Machine-learning estimates for materials that may not exist (not calculations).

ML-HSE gives (AsH4)2AgO(P2O7) (space group P4bm) a refractive index of 1.67.

ML-HSE gives CaGeS2 (space group Pmc21) a refractive index of 2.96.

ML-HSE gives PbTh3O8 (space group I-43m) a refractive index of 2.17.

ML-r2SCANh, of the electrons alone, at long wavelengths gives CdTe2 (space group Pa-3) a refractive index of 3.33.